Wherever a method is named below, the value is a machine-learned estimate of what it would give, not a calculation or measurement. Some random noise has been added.

Based on estimated r2SCAN, the interfacial dopant segregation energy for S at an interstitial site located at the Si(001)/TiSe boundary (remark: an idealized interface) is estimated at -5.13 eV.
Q: What is the estimated HSE06 binding energy for hexagonal La2O3 containing an interstitial Zn atom and one W atom in place of a host La atom as nearest neighbours (remark: all defects neutral)? A: 2.03 eV.
For the work of separation after relaxation for the Ni(001)/rock salt-type TiN(001) interface after the addition of an amount of O equivalent to 0.15 ML (remark: this method has passed no lab check, and failed one on pairs that react), the estimated r2SCAN+rVV10 value is 2.4 J/m2.
Estimated HSE06 puts the total cluster binding energy for a vacancy whose nearest neighbours include one Al and two Si in germanium (remark: all defects neutral) at 0.8 eV.
For Mg occupying one Cd site as a nearest neighbour of the Zn_Cd substitutional defect in zinc-blende CdTe, the neutral-pair binding energy at the estimated HSE06 level of theory is 0.59 eV.
